Machine-learning estimates, not calculations

{"formula": "Fm-3m LaH2 (110)/R3m NiS (02-21)", "xc": "surrogate r2SCAN+rVV10", "work per unit area to separate the interface into two free surfaces [J/m2]": 2.5}
{"formula": "P-31m Ta2N (11-2-1)/P6_3/mmc Os (0001)", "xc": "surrogate r2SCAN+rVV10", "work per unit area to separate the interface into two free surfaces [J/m2]": 5.14}
{"formula": "TiO2-ended BaTiO3 (001) (cubic perovskite type)/TiN (001) interface", "xc": "surrogate r2SCAN+rVV10", "remark": "this method failed a lab check: a work of adhesion's change between two substrates", "reversible work per unit area to separate the interface into two free surfaces [J/m2]": 1.8}
{"formula": "P63/mmc Ru(10-10) on Fm-3m ErSb(100)", "xc": "surrogate r2SCAN+rVV10", "work per unit area to separate the interface into two free surfaces [J/m2]": 3.08}
{"formula": "Fm-3m Cu (110)/Pm-3m LaPb3 (111)", "xc": "surrogate r2SCAN+rVV10", "work per unit area to separate the interface into two free surfaces [J/m2]": 2.04}
{"formula": "P6_3/mmc Ti3AlC2 (0001)/P2_1/c MoO2 (010)", "xc": "surrogate r2SCAN+rVV10", "work per unit area to separate the interface into two free surfaces [J/m2]": 3.91}
{"formula": "Im-3m V (111)/P6_3/mmc Hf (0001)", "xc": "surrogate r2SCAN+rVV10", "work per unit area to separate the interface into two free surfaces [J/m2]": 4.14}
{"formula": "Fm-3m ScB12(110) on Fm-3m Au(111)", "xc": "surrogate r2SCAN+rVV10", "work per unit area to separate the interface into two free surfaces [J/m2]": 2.71}
{"formula": "C2/m HgCdO2 (11-1)/I4/mcm SrS2 (100)", "xc": "surrogate r2SCAN+rVV10", "work per unit area to separate the interface into two free surfaces [J/m2]": 0.99}
{"formula": "I4/mcm CuAl2(110) on Immm V3B4(112)", "xc": "surrogate r2SCAN+rVV10", "work per unit area to separate the interface into two free surfaces [J/m2]": 3.04}
{"formula": "Fm-3m TiN (100)/Pnma SrHfO3 (101)", "xc": "surrogate r2SCAN+rVV10", "remark": "this method failed a lab check: work of separation", "work per unit area to separate the interface into two free surfaces [J/m2]": 2.33}
{"formula": "P-3m1 Mg3Sb2 (0001)/Fd-3m Mg2GeO4 (111)", "xc": "surrogate r2SCAN+rVV10", "work per unit area to separate the interface into two free surfaces [J/m2]": 1.87}
{"formula": "P6_3/mmc Pm (0001)/P4/mbm Mo3B2 (100)", "xc": "surrogate r2SCAN+rVV10", "work per unit area to separate the interface into two free surfaces [J/m2]": 3.6}
{"formula": "I4_1/amd Sn (100)/P4/nmm SnO (001)", "xc": "surrogate r2SCAN+rVV10", "remark": "this method failed a lab check: work of separation", "work per unit area to separate the interface into two free surfaces [J/m2]": 0.35}
{"formula": "P-31c Ti6O(0001) on F-43m GaP(111)A", "xc": "surrogate r2SCAN+rVV10", "remark": "this method failed a lab check: work of separation", "work per unit area to separate the interface into two free surfaces [J/m2]": 3.01}
{"formula": "Cmcm CaTi2O4 (001)/Fm-3m Yb (111)", "xc": "surrogate r2SCAN+rVV10", "work per unit area to separate the interface into two free surfaces [J/m2]": 1.54}